Estimates, from a fitted model

# ML-estimated cell parameter c [nm]; ML-estimated heat conductivity [W/(cm K)]; ML-estimated hardness [GPa]; ML-estimated bulk modulus [gigapascals]
YbSn2 [P63/mmc] 1.038 0.192 1.6 53
CaPtFeSbO6 [R-3c] 1.280 0.0476 9 180
Sn5Pd2 [P4/mbm] 0.773 0.243 3.2 90
Ba2Co3P2O2 [I4/mmm] 1.452 0.086 6.5 80
MgOsF6 [R-3] 1.327 0.0275 4.5 21
Tb3Ti29Si4O10 [P4/nmm] 0.544 0.079 10 150
Tb2Al6Si4O [R-3m] 3.304 0.197 5.2 90
NdBi2S4Cl [P4/mmm] 1.323 0.0073 1.4 50
Hg0.94Zn0.06Se [P63mc] 1.188 0.0084 0.50 54
InPH5NS5 [P43212] 1.012 0.0112 1.3 16
CuV2Si4 [I4/mmm] 0.973 0.123 9 160
Gd2In6Ge3 [P-62m] 0.606 0.110 2.2 62
Na2CsBe2F7 [P-421m] 0.805 0.0135 1.9 29
Sr3CeRu2O9 [P63/mmc] 1.331 0.0191 7.8 130
Mn3(SrS)2 [R-3m] 1.436 0.0309 3.2 56
BePtF6 [R-3] 1.323 0.0323 4.2 29
Ag0.27Na0.73MgO2 [R-3m] 1.725 0.0413 5.6 90
Sm2Se2CN2 [P-3m1] 0.984 0.0339 3.6 66
CsRb2TiF7 [P4/mbm] 0.719 0.0082 1.7 26
Mn1.3Co1.7TeO6 [R-3] 1.148 0.0357 7.2 150
LaCuSbO [P4/nmm] 0.876 0.0486 3.9 80
Au2CuSm [P4/nmm] 0.596 0.250 2.9 100
TbSn7Au3 [R-3c] 1.372 0.147 2.5 76
CeAlSi3 [I4mm] 1.261 0.157 5.5 90
Dy2VTl8 [P4/mmm] 0.695 0.162 1.0 57
Rb2SiAs2S6 [P-3] 0.805 0.0090 0.78 17
Al3P [I-4] 0.869 0.167 3.9 72
Ca4KAl2Ho8Cl3O18 [P42nm] 0.827 0.0200 6.5 110
Rb3HoP2O8 [P-3m1] 0.836 0.0149 3.1 52
AlHgF6 [R-3] 1.394 0.0255 2.4 28
CsLa6CBr12 [R-3] 1.399 0.0057 1.6 24
Ca3Tm2O5F2 [I4/mmm] 1.645 0.0224 5.5 110